TiC in P6_3mc, No. 186 / ML-r2SCAN, from the Fermi surface / mean plasma frequency 3.03 eV
Y8Zr5Bi6P2Se4 in Pm, No. 6 / ML-r2SCAN+rVV10 / unscreened plasma frequency 2.23 eV
Al6Ge3As9Pd4Pt8 in Amm2, No. 38 / ML-DFT-r2SCAN / unscreened plasma frequency 3.15 eV
Ca6Pt5Ag in Cmmm, No. 65 / ML-DFT-r2SCAN / unscreened plasma frequency 4.15 eV
Y8ZnIn3 in P63mc / ML-DFT-r2SCAN / unscreened plasma frequency 1.26 eV
ZnNi2 in I4/mmm, No. 139 / ML-DFT-r2SCAN / unscreened plasma frequency 6.01 eV
Sc3Cu33Ni4As7 in Immm, No. 71 / ML-DFT-r2SCAN / unscreened plasma frequency 3.29 eV
Y8PtRh3 in R-3m / ML-r2SCAN+rVV10 / unscreened plasma frequency 2.73 eV